crystal & symmetry & system & theory & remark & result \\
\hline
SrSb$_2$O$_6$ & C2/m, #12 & paired Sb-on-Sr and Sr-on-Sb antisites, charge: 0 & ML-DFT-r2SCAN & - & site-exchange energy for two neighboring atoms 6.33 eV \\
amorphous Ta52Sb48 oxide & - & - & an ML model of a learned potential & - & volumetric mass density 5.52 g/cc \\
pyrochlore ruthenate Eu$_2$Ru$_2$O$_7$ & - & - & ML-DFT-r2SCAN & - & average linear thermal expansivity at T = 300 K 7.5 ppm/K \\
ScMn$_2$Y$_5$ & I4/mmm, #139 & - & ML-DFT-r2SCAN & - & bulk modulus 44.3 GPa \\
amorphous Ta71Si12Al12Ti5 oxide & - & - & ML-r²SCAN with HSE06's shift & a learned potential made the glass; this method failed a lab check & estimated Tauc gap energy E$_T$ 4.68 eV \\
Ti$_3$CrC$_4$ & Pm-3m, #221 & - & ML-DFT-r2SCAN & - & enthalpy of formation -0.69 eV atom⁻¹ \\
ZrTi2Au & F-43m & - & ML-DFT-r2SCAN & - & rigidity modulus 45.7 GPa \\
Bi$_3$PtMn$_2$O$_{11}$ & Pc, #7 & - & ML-DFT-r2SCAN & - & estimated band-gap energy 0.09 eV \\
interface of Sr$_{0.5}$Pb$_{0.5}$Sn$_{0.75}$Ti$_{0.25}$O$_3$ with Ba$_x$Pb$_{1-x}$TiO$_3$ (x = 0.5) (substrate: BaTi$_{0.5}$Ge$_{0.5}$O$_3$(001)) & - & - & an ML model of a dielectric-dependent hybrid with spin–orbit coupling & this method failed a lab check & VBO (Sr$_{0.5}$Pb$_{0.5}$Sn$_{0.75}$Ti$_{0.25}$O$_3$ relative to Ba$_{0.5}$Pb$_{0.5}$TiO$_3$) -0.19 eV \\
amorphous Ga0.7Zr0.3O1.65 on GaN & - & - & ML-r²SCAN with hybrid band edges & a learned potential made the glass; this method failed a lab check & CBO (Ga$_{0.7}$Zr$_{0.3}$O$_{1.65}$ relative to GaN) 0.91 eV \\
strontium fluoride (110) [Fm-3m]/strontium hydride (011) [Pnma] heterojunction & - & - & ML-r²SCAN+rVV10 with HSE06 band edges & - & VBO (SrF$_2$ relative to SrH$_2$) -4.48 eV \\
AlAs/Al0.25Ga0.75As0.25Sb0.75 on InAs(001) & - & - & ML-HSE06 with spin–orbit coupling & this method failed a lab check & CBO (Al$_{0.25}$Ga$_{0.75}$As$_{0.25}$Sb$_{0.75}$ relative to AlAs) 0.15 eV \\
Sr$_{12}$Sn$_4$OS$_{15}$ & I-43m, #217 & - & ML-DFT-HSE06 & - & estimated band-gap energy 2.43 eV \\
Co11As2O16 & Cm & - & ML-r²SCAN+U & - & bulk modulus 152 GPa \\
melt-quenched amorphous Ge$_3$S$_{17}$Si$_7$Te$_{73}$ & - & - & ML-r²SCAN+D3 & a learned potential made the glass & estimated energy gap excluding band tails 1.05 eV \\
Sb & R-3m, #166 & dilute limit of Ti doping & ML-r²SCAN+rVV10 & - & dissolution energy from the elemental solute 0.70 eV \\
P-31m SrSb2O6(11-20) on P63/mmc LaSeF(10-12), fit 2 & - & - & ML-r²SCAN+rVV10 with HSE06 band edges & - & VBO (SrSb$_2$O$_6$ relative to LaSeF) -2.68 eV \\
melt-quenched amorphous Si$_{0.8}$Ta$_{0.2}$O$_{2.1}$ & - & - & ML-r²SCAN with HSE06's shift & a learned potential made the glass; this method failed a lab check & estimated Tauc gap energy E$_T$ 5.55 eV \\
Ag$_2$GaAlTe$_4$ & I-4, #82 & tellurium-site vacancy (V$_{Te}$) & ML-DFT-HSE06 & further charges may be stable & (0/−1) CTL above the VBM 0.92 eV \\
a-B$_{13}$Fe$_{59}$Ge$_8$Mo$_{20}$ & - & - & ML-DFT-r2SCAN & a learned potential made the glass & energy of formation ΔE$_f$ 0.11 eV atom⁻¹ \\
melt-quenched amorphous Si$_{0.68}$P$_{0.18}$Nb$_{0.14}$O$_{2.16}$ & - & - & ML-r²SCAN+rVV10 & a learned potential made the glass & energy of formation ΔE$_f$ -2.80 eV atom⁻¹ \\
SiIr$_5$ & P6/mmm, #191 & - & ML-DFT-r2SCAN & - & bulk modulus 330 GPa \\
Y$_2$Mn$_3$Ru$_4$Au$_2$ & Pm, #6 & - & ML-DFT-r2SCAN & - & rigidity modulus 51 GPa \\
YPdAs2 & P4/nmm & - & ML-DFT-r2SCAN & - & rigidity modulus 38.2 GPa \\
Sc$_6$YTe$_5$ & C2/m, #12 & - & ML-r²SCAN+rVV10 & - & rigidity modulus 32.5 GPa \\
PtAt & Fm-3m, #225 & - & ML-r²SCAN+rVV10 & - & rigidity modulus 15.9 GPa \\
KNaZnSiSe$_4$ & P4/nbm, #125 & - & ML-DFT-HSE06 & - & estimated band-gap energy 2.97 eV \\
Bi$_3$Mo$_4$O$_{16}$ & Cc, #9 & (1 0 1) slab & ML-DFT-r2SCAN & - & workfunction 5.29 eV \\
GaRuO4 & P21/c & neutral O vacancy, O-rich & ML-DFT-r2SCAN & - & E$_{form}$ 2.62 eV \\
Co$_2$TiPoO$_6$ & C2/m, #12 & - & ML-DFT-HSE06 & - & high-frequency relative permittivity 5.37 \\
indium niobate (110) [P2/c]/LiTa$_3$O$_8$(110) [C2/c] heterojunction & - & - & ML-r²SCAN+rVV10 with HSE06 band edges & - & VBO (InNbO$_4$ relative to LiTa$_3$O$_8$) 0.17 eV \\
La$_8$TiBi$_4$I$_2$O$_{13}$ & P3, #143 & - & ML-PBE0 & - & estimated band-gap energy 1.14 eV \\